Estimated by a model fitted to DFT

surrogate HSE06 run on bromellite (BeO), defect pair of C replacing O and Si replacing Be finished: binding energy E_b (positive = bound) for Fermi energy at the conduction band edge = -0.81 eV
ML-predicted HSE06 run on diamond (C), defect pair of Li at an interstitial site and Ni at an interstitial site finished: binding energy E_b (positive = bound) for neutral defects = 2.31 eV
surrogate r²SCAN run on 4H-CSi in P63mc, hexagonal, diffusion of the In_Si-V_Si complex, doubly negative finished: migration barrier = 3.62 eV
ML-estimated HSE06 run on cubic AsGa, defect pair of Be replacing Ga and Ni replacing Ga finished: binding energy E_b (positive = bound) for Be_Ga⁻ + Ni_Ga⁰ + h⁺ → (Be_Ga-Ni_Ga)⁰ = 0.09 eV
ML-HSE06 run on tetragonal rutile O2Sn, defect pair of Sb replacing Sn and Si replacing O (remark: shallow levels aren't counted) finished: (3+/+) CTL above the VBM = 1.79 eV
ML-predicted HSE06 run on monoclinic ZrO2 in P21/c, Nb on Zr's site next to Si on O's site finished: binding energy E_b (positive = bound) for Fermi level at the host's own trapped hole's level = -0.59 eV
ML-estimated HSE06 run on wurtzite AlN in P63mc, In on Al's site next to a vacancy of Al finished: binding energy E_b (positive = bound) for Fermi energy at the valence band edge = 0.01 eV
surrogate r²SCAN run on zinc-blende GaP in F-43m, cubic, diffusion of the F_P-V_P complex, triply positive finished: migration barrier = 2.46 eV
estimated HSE06 run on CuAu-I ordered InGaAs2 in P-4m2, Cd on Ga's site next to interstitial N, an ordered alloy finished: binding energy E_b (positive = bound) for Fermi energy at mid-gap = 0.47 eV
surrogate HSE06 run on θ-Al2O3 in C2/m, monoclinic, diffusion of the As_O-V_O complex, singly negative finished: migration barrier = 4.26 eV
estimated HSE06 run on hexagonal La2O3, defect pair of Li replacing La and an O monovacancy (remark: shallow levels aren't counted) finished: (−/2−) CTL above the VBM = 4.69 eV
surrogate HSE06 run on diamond cubic Si in Fd-3m, cubic, defect pair of substitutional Ag and substitutional Te finished: binding energy E_b (positive = bound) for Ag_Si⁻ + Te_Si⁺ → (Ag_Si-Te_Si)⁰ = 2.06 eV